Surrogate-model predictions

Cmcm ScGe(111) on P63mc CdS(10-10) by ML-r2SCAN+rVV10 (remark: this method failed a lab check: work of separation) => work of interfacial separation 0.9 J/m²
MoSi2 (110) grown on K2Se (111) by ML-r2SCAN+rVV10 (remark: this method failed a lab check: work of separation) => work of interfacial separation 0.4 J/m²
Ni3P (100) grown on Ni3Ge (111) by ML-r2SCAN+rVV10 => work of interfacial separation 3.5 J/m²
interface between Y (0001) and V-terminated V2AlC (0001) (211 MAX structure) by ML-r2SCAN+rVV10 (remark: this method has passed no lab check, and failed one on pairs that react) => work of separation (WoS) 3.2 J/m²